Surrogate-model predictions

Calculations on La(001) on MgO(001) (rock salt structure) with ML-predicted r2SCAN+rVV10 (remark: this method failed a lab check: a work of adhesion's change between two substrates) yield an interface separation energy of 0.5 J m-2. Calculations on Imma BaAg2(011) on P-3m1 Ho2O2Se(01-11) with ML-predicted r2SCAN+rVV10 (remark: this method failed a lab check: work of separation) yield a work of separation per unit area of 1 J m-2. Calculations on MgB₂(101̄1) grown on LaTe(100) with ML-predicted r2SCAN+rVV10 yield a work of separation per unit area of 1.6 J m-2. With ML-predicted r2SCAN+rVV10, we obtain for Ga₂AsP(100) [zincblende (110)] grown on Ba₂MgWO₆(100) a work of separation per unit area of 0.9 J m-2. Calculations on a W(110) coating on Ca-terminated CaZrO₃(010) (orthorhombic perovskite structure) with ML-predicted r2SCAN+rVV10 (remark: this method failed a lab check: a work of adhesion's change between two substrates) yield an interface separation energy of 1.5 J m-2. With ML-predicted r2SCAN+rVV10, we obtain for Hf₂Ge(101) grown on RbDyO₂(101̄1) (remark: this method failed a lab check: work of separation) a work of separation per unit area of 1.2 J m-2. Calculations on Os(0001) grown on TmAu(111) with ML-predicted r2SCAN+rVV10 yield a work of separation per unit area of 3.5 J m-2. With ML-predicted r2SCAN+rVV10, we obtain for a Tl(0001) coating on N-terminated Ti₃AlN(111) (antiperovskite structure) (remark: this method has passed no lab check, and failed one on pairs that react) an interface separation energy of 1.2 J m-2. With ML-predicted r2SCAN+rVV10, we obtain for a CuAu(101) coating on Al-terminated Nb₂AlC(0001) (211 MAX structure) (remark: this method has passed no lab check, and failed one on pairs that react) an interface separation energy of 3.2 J m-2. Calculations on Hf(0001) grown on trigonal SiO₂(011̄1) with ML-predicted r2SCAN+rVV10 (remark: this method failed a lab check: work of separation) yield a work of separation per unit area of 2.7 J m-2. Calculations on Ti₅Se₄(100) grown on BeS(110) with ML-predicted r2SCAN+rVV10 (remark: this method failed a lab check: work of separation) yield a work of separation per unit area of 0.8 J m-2. Calculations on Pt(111) grown on PdF₄(110) with ML-predicted r2SCAN+rVV10 (remark: this method failed a lab check: work of separation) yield a work of separation per unit area of 1.4 J m-2.